Estimates, from a fitted model

Columns: ML-estimated highest phonon frequency [THz]; ML-estimated Debye temperature Θ_D [kelvins]; ML-estimated heat of formation [eV atom⁻¹]
Ni(CB)2 | 40.2 751 -0.03
CrAsS4 | 14.0 268 -0.43
Sr3Y2B6O15 | 41.6 495 -3.2
LiAl(SeO4)2 | 30.3 421 -1.6
Ba2NiSeO6 | 23.6 351 -2.1
CdTe3Br | 5.63 149 -0.35
(NH4)2CsCrF6 | 74.5 300 -1.6
Yb0.96La0.04F3 | 16.3 364 -4.2
monoclinic Cr2Br2O9 [C2/m, #12] | 28.4 239 -0.8
Nd0.46Bi0.54FeO3 | 19.7 393 -2.1
Tl3NiCl5 | 8.51 140 -1.0
BaY1.99Pr0.01NiO5 | 23.0 392 -3.1
Hf0.26Zr0.74SiO4 | 30.6 675 -3.5
RbAgO2 | 19.1 200 -0.8
Ho2Bi3P5O20 | 32.9 382 -2.5
K4Na2SO6 | 28.0 343 -2.0